Machine-learning estimates, not calculations

Formula  Theory  Remark  Work of separation [J/m2]
F-43m ZnS(110) on P-3m1 Rb2PtC2(10-10)  ML-r2SCAN+rVV10  -  0.38
Ga(010)/C(110) (diamond structure)  ML-r2SCAN+rVV10  this method failed its lab check  3.19
Sr(001) on GaN(11−20) (wurtzite structure)  ML-r2SCAN+rVV10  this method failed its lab check  1.58
P63/mmc NiSb(10-11) on P-3m1 CaMg2As2(0001)  ML-r2SCAN+rVV10  this method failed a lab check: work of separation  1.47
CuAu₃(110) deposited on LaS(100)  ML-r2SCAN+rVV10  -  1.97
P3221 SiO2(10-11) on P-3m1 SrMg2Sb2(0001)  ML-r2SCAN+rVV10  -  1.76
Ti(0001) deposited on PtS(110)  ML-r2SCAN+rVV10  this method failed a lab check: work of separation  4.14
Pt(100) deposited on Tb₂O₂Te(101)  ML-r2SCAN+rVV10  this method failed a lab check: work of separation  2.06
Pt₂Ge₃(100) deposited on TaSe₃(10-1)  ML-r2SCAN+rVV10  -  1.06
Fd-3m SrPd2(110) on Pmc21 AlInN2(100) [wurtzite (11-20)]  ML-r2SCAN+rVV10  this method failed a lab check: work of separation  2.02
MgCu₂(110) deposited on Ca₂ZnN₂(001)  ML-r2SCAN+rVV10  this method failed a lab check: work of separation  1.99
ThSe₂(101) deposited on BaTiSi₃O₉(0001)  ML-r2SCAN+rVV10  -  1.15